Surrogate-model predictions

tetragonal BaNb4O6(100)/monoclinic Li3TaO4(001) interface | ML-r²SCAN+rVV10 (remark: this method failed a lab check: work of separation) | ideal work of separation (W_sep) 2.9 J m-2
rock-salt InTe(100)/tetragonal CdZnTe2(100) [zincblende (110)] interface | ML-r²SCAN+rVV10 (remark: this method failed a lab check: work of separation) | ideal work of separation (W_sep) 0.4 J m-2
tetragonal Y2Ge2O7(001)/cubic Rb2PtCl6(100) interface | ML-r²SCAN+rVV10 | ideal work of separation (W_sep) 0.6 J m-2
cubic Ca(111)/rhombohedral La2GeI2(0001) interface | ML-r²SCAN+rVV10 (remark: this method failed a lab check: work of separation) | ideal work of separation (W_sep) 0.6 J m-2
rhombohedral B13C2(0001)/hexagonal YCu5(0001) interface | ML-r²SCAN+rVV10 | ideal work of separation (W_sep) 3.6 J m-2
interface between Be(0001) and WB(110) | ML-r²SCAN+rVV10 (remark: this method has passed no lab check, and failed one on pairs that react) | separation work 3.2 J m-2
trigonal Ta2C(10-10)/hexagonal MoC(10-10) interface | ML-r²SCAN+rVV10 | ideal work of separation (W_sep) 6.2 J m-2
orthorhombic ScGe(111)/D03 LaMg3(111) interface | ML-r²SCAN+rVV10 | ideal work of separation (W_sep) 1.7 J m-2
Pnma Pd3B(110) on Cmcm MgTi2O5(001) | ML-r²SCAN+rVV10 (remark: this method failed a lab check: work of separation) | ideal work of separation (W_sep) 1.5 J m-2
hexagonal Re(0001)/cubic PbTiO3(100) interface | ML-r²SCAN+rVV10 (remark: this method failed a lab check: work of separation) | ideal work of separation (W_sep) 2 J m-2
orthorhombic Pd7Se4(010)/tetragonal Nb3Si(100) interface | ML-r²SCAN+rVV10 | ideal work of separation (W_sep) 4 J m-2
orthorhombic P(010)/orthorhombic CaBr2(110) interface | ML-r²SCAN+rVV10 | ideal work of separation (W_sep) 0.2 J m-2